# Machine-learning estimates for real and hypothetical materials (not first-principles results)

Calculations on the (101) surface of Rh2TcSb (I4/mmm) with ML-r2SCAN meta-GGA yield a work function of 4.60 eV. Calculations on orthorhombic MnHf4Sr5N10 (Pnma) with ML-r²SCANh yield a formation energy of -1.45 eV/atom. Calculations on a film of Ni4B3 on InAlP2 (001) with ML-r²SCAN with HSE06 band edges (remark: this method failed a lab check) yield an electron barrier of 1.11 eV. With ML-r²SCAN+rVV10 with HSE06 band edges, we obtain for Pm-3n Nb3Ge (100) on an Ama2 Sr2GeSe4 (100) substrate (remark: this method failed a lab check) an electron barrier of 0.66 eV.